Estimates for ideal, clean interfaces

With ML-r²SCAN+rVV10, we obtain for niobium digermanide (10$\bar{1}$0) (P6$_2$22) on a tantalum disulfide (0001) (P6$_3$/mmc) substrate a work of separation of 1.6 J/m².

With ML-r²SCAN+rVV10, we obtain for CoAl(110) on Mo2N(101) (anti-anatase structure) (remark: this method has passed no lab check, and failed one on pairs that react) a work of separation of 3.5 J/m².

With ML-r²SCAN+rVV10, we obtain for iron(110) (Im$\bar{3}$m) on a tantalum diarsenide (10$\bar{1}$) (C2/m) substrate a work of separation of 2.7 J/m².

With ML-r²SCAN+rVV10, we obtain for lanthanum copper oxysulfide (102) (P4/nmm) on a SiGe(110) (F$\bar{4}$3m) substrate a work of separation of 1.5 J/m².

Calculations on boron nitride (100) (F$\bar{4}$3m) on a zinc monoarsenide (100) (Pbca) substrate with ML-r²SCAN+rVV10 yield a work of separation of 1.2 J/m².

With ML-r²SCAN+rVV10, we obtain for Im-3m W(110) on Cmcm YGe(010) a work of separation of 3.6 J/m².

Calculations on Bi(0001) on Nb2C(0001) (anti-CdI2 structure) with ML-r²SCAN+rVV10 (remark: this method has passed no lab check, and failed one on pairs that react) yield a work of separation of 2.1 J/m².

Calculations on the interface between vanadium(110) and titanium disilicide (111) (C54 type) with ML-r²SCAN+rVV10 (remark: this method has passed no lab check, and failed one on pairs that react) yield a work of separation of 4.2 J/m².

Calculations on holmium monosulfide (100) (Fm$\bar{3}$m) on a LuRh$_2$(100) (Fd$\bar{3}$m) substrate with ML-r²SCAN+rVV10 yield a work of separation of 2.3 J/m².

Calculations on dimolybdenum carbide (010) (Pbcn) on an aluminum arsenate (01$\bar{1}$2) (P3$_1$21) substrate with ML-r²SCAN+rVV10 (remark: this method failed a lab check: work of separation) yield a work of separation of 2.6 J/m².

Calculations on P42/mnm ZnF2(110) on F-43m HfPdSn(100) with ML-r²SCAN+rVV10 yield a work of separation of 1.3 J/m².

With ML-r²SCAN+rVV10, we obtain for Fm-3m HoTe(100) on Pm-3m RbAu(100) (remark: this method failed a lab check: work of separation) a work of separation of 0.7 J/m².

With ML-r²SCAN+rVV10, we obtain for strontium nitride bromide (10$\bar{1}$4) (R$\bar{3}$m) on a LiAlSi(110) (F$\bar{4}$3m) substrate a work of separation of 0.9 J/m².

With ML-r²SCAN+rVV10, we obtain for niobium disilicide (10$\bar{1}$0) (P6$_2$22) on a terbium arsenate (110) (I4$_1$/amd) substrate (remark: this method failed a lab check: work of separation) a work of separation of 1.5 J/m².

With ML-r²SCAN+rVV10, we obtain for niobium gallium carbide (0001) (P6$_3$/mmc) on a zinc silicon nitride (010) (Pna2$_1$) substrate (remark: this method failed a lab check: work of separation) a work of separation of 3.6 J/m².

With ML-r²SCAN+rVV10, we obtain for Im-3m Ta(100) on Cmcm ZrGe2(021) a work of separation of 3.8 J/m².

With ML-r²SCAN+rVV10, we obtain for the interface between ruthenium(0001) and MnP-type platinum silicide (011) (remark: this method has passed no lab check, and failed one on pairs that react) a work of separation of 3.8 J/m².

Calculations on Fd-3m Pd13Te3(100) on P4/mmm Sr2Nb5O9(001) with ML-r²SCAN+rVV10 yield a work of separation of 1.7 J/m².

With ML-r²SCAN+rVV10, we obtain for V(110) on Sr-ended SrZrO3(101) (orthorhombic perovskite structure) (remark: this method failed a lab check: a work of adhesion's change between two substrates) a work of separation of 1.7 J/m².

With ML-r²SCAN+rVV10, we obtain for TmIn$_3$(111) (Pm$\bar{3}$m) on a titanium disilicide (010) (Fddd) substrate a work of separation of 2 J/m².

With ML-r²SCAN+rVV10, we obtain for PdGa(100) (P2$_1$3) on a LiTa$_3$O$_8$(010) (C2/c) substrate (remark: this method failed a lab check: work of separation) a work of separation of 1.1 J/m².

Calculations on the interface between tantalum(110) and FeB-type titanium monosilicide (110) with ML-r²SCAN+rVV10 (remark: this method has passed no lab check, and failed one on pairs that react) yield a work of separation of 3.6 J/m².

Calculations on molybdenum mononitride (10$\bar{1}$0) (P6$_3$mc) on a Sr$_3$Sn$_2$O$_7$(100) (Cmcm) substrate with ML-r²SCAN+rVV10 (remark: this method failed a lab check: work of separation) yield a work of separation of 1.2 J/m².

With ML-r²SCAN+rVV10, we obtain for hafnium disulfide (0001) (P$\bar{3}$m1) on a Cu$_2$CdGeTe$_4$(001) (I$\bar{4}$2m) substrate a work of separation of 0.3 J/m².